Surrogate-model predictions

[ML-estimated r2SCAN+rVV10] Cmcm HfSi2(001) on Fm-3m Cu(110): work of separation = 3.06 J/m²
[ML-estimated r2SCAN+rVV10] cubic Si(111) with a body-centered cubic Na(111) overlayer (remark: this method failed a lab check: work of separation): work of separation = 1.81 J/m²
[ML-estimated r2SCAN+rVV10] CuAu(101) on YB-terminated YB2(11−21) (remark: this method has passed no lab check, and failed one on pairs that react): work of separation = 2.51 J/m²
[ML-estimated r2SCAN+rVV10] orthorhombic MoO3(100) with an orthorhombic CaCl2(110) overlayer: work of separation = 0.34 J/m²
[ML-estimated r2SCAN+rVV10] C2/m CoGe(110) on C2/c GdNbO4(110) (remark: this method failed a lab check: work of separation): work of separation = 1.06 J/m²
[ML-estimated r2SCAN+rVV10] Pnma PtSi(101) on Fm-3m YH2(110): work of separation = 2.28 J/m²
[ML-estimated r2SCAN+rVV10] tetragonal WB(112) with a tetragonal TiAl3(001) overlayer: work of separation = 4.2 J/m²
[ML-estimated r2SCAN+rVV10] cubic AlP(100) with a tetragonal AlGaAs2(001) [zincblende (100)] overlayer: work of separation = 1.73 J/m²
[ML-estimated r2SCAN+rVV10] hexagonal MoP(10-10) with a cubic ScPt(110) overlayer: work of separation = 3.11 J/m²
[ML-estimated r2SCAN+rVV10] hexagonal Si3N4(10-10) with a MAX-phase V2GaC(0001) overlayer (remark: this method failed a lab check: work of separation): work of separation = 4.14 J/m²
[ML-estimated r2SCAN+rVV10] R3c Ag3AsS3(11-20) on I-42m Cu2ZnSiTe4(001): work of separation = 0.73 J/m²
[ML-estimated r2SCAN+rVV10] rhombohedral NaScO2(10-14) with a cubic KBr(100) overlayer: work of separation = 0.31 J/m²
[ML-estimated r2SCAN+rVV10] rhombohedral Al2O3(0001) with an orthorhombic RuB2(100) overlayer (remark: this method failed a lab check: work of separation): work of separation = 1.4 J/m²
[ML-estimated r2SCAN+rVV10] P-42m AgIn5Se8(001) on Fd-3m Si(100): work of separation = 1.12 J/m²
[ML-estimated r2SCAN+rVV10] B3 BeTe(110) with a tetragonal Pt2Si(100) overlayer (remark: this method failed a lab check: work of separation): work of separation = 1.13 J/m²
[ML-estimated r2SCAN+rVV10] cubic GaAs(110) with a cubic Rb2Se(111) overlayer: work of separation = 0.23 J/m²